Output of a DFT surrogate for real and hypothetical materials (not simulated directly)

an ML model of a dielectric-dependent hybrid + SOC run on PbSnO3/Ag0.5K0.5NbO3, strained to LSAT (001) (remark: this method failed a lab check) finished: conduction band lineup (K0.5Ag0.5NbO3 measured from PbSnO3) = -0.79 eV
ML-r2SCAN+rVV10 with HSE06 band edges run on hexagonal BN (0001)/SnO2 (110) heterostructure finished: valence band lineup (BN measured from SnO2) = 2.26 eV
ML-r²SCAN run on Pd3BaO4 [#223], Pd_Ba + Ba_Pd antisite pair, charge: 0 finished: swap energy ΔE_swap for two nearby atoms = 5.19 eV
ML-r²SCAN run on Cu3Tm3Sb4 [#220] (remark: 4f levels left out) finished: predicted band gap = 0.51 eV
ML-r2SCAN+rVV10 run on C12H12N4O4Sr [P-1] finished: electron effective mass m* = 7.8 mₑ
ML-r²SCAN run on amorphous Zr69B27Si4 (remark: a learned potential made the glass) finished: energy of formation = -0.24 eV per atom
ML-DD-RSH-CAM run on Al2MgPdS4 [#121], Mg monovacancy (remark: further charges may be stable) finished: (-1/0) level relative to the valence band maximum = 1.00 eV
ML-r²SCAN run on glassy ZrO2-doped Nb2O5 (21.4 mol% ZrO2) (remark: a learned potential made the glass) finished: εs = 23.8
an ML model of the study of adsorption in HSE06+D4 (starting from r2SCAN's structures) run on Cu2LaAs2(100) slab [#129] finished: HSE06-D4 adsorption energy of HCOO = -2.90 eV
ML-r²SCAN run on V6IrIn [Pm-3] finished: Drude plasma frequency = 2.58 eV
ML-r²SCAN run on Ta4InTe4Se4 [#216] finished: formation energy = -0.67 eV per atom
ML-r2SCAN+rVV10 run on Ag2SnSe2S [Cmc21], neutral Ag vacancy, Ag-rich finished: E_form = 0.55 eV
ML-HSE06 + SOC run on GaAs/Al0.5In0.5As, strained to In0.125Ga0.875As (001) (remark: this method failed a lab check) finished: conduction band lineup (In0.5Al0.5As measured from GaAs) = 0.16 eV
ML-r²SCAN run on glassy Te46Sb31As23 (remark: a learned potential made the glass) finished: εs = 39.9
ML-r2SCAN+rVV10 with HSE06 band edges run on Sc2S3 [#62], Sc monovacancy, growth conditions most conducive to defect formation (remark: further charges may be stable) finished: midgap formation energy = 1.53 eV
ML-r2SCAN+rVV10 with HSE06 band edges run on ML MoS2 in contact with TiN (100) (remark: this method failed a lab check) finished: electron injection barrier = 0.13 eV